Estimated by a model fitted to DFT

hexagonal GaN, nearest-neighbour pair of Cu at an interstitial site and La occupying one Ga site; estimated HSE06; binding energy evaluated at the valence band's top 0.13 eV
diamond cubic Si (Fd-3m), interstitial Cl next to interstitial vanadium (V, which isn't a vacancy); ML-estimated HSE06 hybrid DFT; pairing energy (neutral defects, isolated defects minus complex) 1.41 eV
monoclinic HfO2, extra C atom between lattice sites and Ag occupying one Hf site side by side; ML-estimated HSE06; binding energy (positive if they attract) (Ag_Hf(-3) + C_i(+4) → Ag_Hf–C_i(+1)) 4.14 eV
A-type La2O3, nearest-neighbour configuration of one Ti atom in place of a host La atom and the Zr-on-La substitution; estimated HSE06; binding energy in the neutral charge state 0.67 eV
α-BeO, B on Be's site next to interstitial Ni; ML-predicted HSE06; defect-pair binding energy for B_Be(+1) + Ni_i(+1) → B_Be–Ni_i(+2) -0.56 eV
rutile GeO2 (P42/mnm), one Al atom in place of a host Ge atom and Ca occupying one Ge site side by side; estimated HSE06; pair binding energy (Al_Ge(-1) + Ca_Ge(-1) → Al_Ge–Ca_Ge(-2)) -0.07 eV
alpha-Ge, Cd on Ge's site next to In on Ge's site; surrogate HSE06; energy released by the reaction Cd_Ge(-2) + In_Ge(-1) + 3 h⁺ → Cd_Ge–In_Ge(0) 0.13 eV
cubic Y2O3, Fe replacing an Y atom next to Si substituting for Y; ML-HSE06; charge-conserving binding energy for Fe_Y(-1) + Si_Y(+1) → Fe_Y–Si_Y(0) 0.71 eV
zircon-type ZrSiO4, Br on O's site next to Li on Si's site; ML-estimated HSE06; binding energy (positive if they attract) (Br_O(+1) + Li_Si(0) → Br_O–Li_Si(+1)) 2.45 eV
Hf0.5Zr0.5O2 in hafnia's polar orthorhombic form, with Hf and Zr in alternate (001) planes, nearest-neighbor pair of a Cr atom at an interstitial site and Ta replacing a Hf atom; ML-estimated HSE06; fixed-charge binding energy for Ta_Hf(-3) + Cr_i(-1) → Ta_Hf–Cr_i(-4) 0.72 eV
4H-SiC, magnesium on the silicon site beside bismuth in place of one silicon atom; ML-HSE06; Fermi-level-dependent binding energy at mid-gap 1.01 eV
w-AlN, Mn substituting for Al beside Ca on the Al site; ML-predicted HSE06; Fermi-level-dependent binding energy at the valence band's top -0.09 eV
α-Al2O3, substitutional Y on the Al sublattice beside Be at an Al site; estimated HSE06; binding energy (attraction positive) for Be_Al(-1) + Y_Al(0) → Be_Al–Y_Al(-1) 0.27 eV
c-In2O3, one Fe atom in an interstitial position next to the Ca-on-In substitution; ML-estimated HSE06; binding energy of the complex formed via Ca_In(-1) + Fe_i(+3) → Ca_In–Fe_i(+2) 1.71 eV
ZB GaAs, Fe interstitial next to the Cu-on-Ga substitution; estimated HSE06; charge-neutral pair binding energy 1.38 eV
BN (F$\bar{4}$3m), pair made of the vanadium interstitial and a substitutional beryllium impurity at the boron site; ML-estimated HSE06; binding energy (isolated defects minus complex) for neutral defects 5.89 eV
bulk 2H-WSe2, Si on W's site next to Zr on W's site; ML-HSE06; binding energy associated with Si_W(-1) + Zr_W(-2) → Si_W–Zr_W(-3) -0.59 eV
monoclinic ZrO2, In on Zr's site next to Ta on Zr's site; ML-HSE06; binding energy (positive if they attract) (In_Zr(0) + Ta_Zr(+1) → In_Zr–Ta_Zr(+1)) 0.09 eV
C (Fd-3m), O interstitial in the first coordination shell of interstitial C; estimated HSE06; fixed-charge binding energy (q = +1) 3.58 eV
periclase (MgO), single Sb atom replacing Mg and the In-on-Mg substitution side by side; ML-estimated HSE06; binding energy (positive if they attract) (In_Mg(+1) + Sb_Mg(-1) → In_Mg–Sb_Mg(0)) 0.56 eV
InGaZnO4 (P2/m), W_In-Cr_i complex, an ordered alloy; ML-HSE06; binding energy (positive if they attract) (Fermi level at mid-gap) -0.99 eV
bulk 2H-MoS2, Si on S's site next to a vacancy of S; surrogate HSE06; binding energy for E_F pinned at the valence band's top 0.72 eV
zinc-blende InP (F-43m), Sr in place of one In atom beside Ga at an In site; ML-estimated HSE06; binding energy of the neutral pair 0.11 eV
anatase TiO2, Al on Ti's site next to interstitial C; ML-HSE06; fixed-charge binding energy (q = +1) 0.83 eV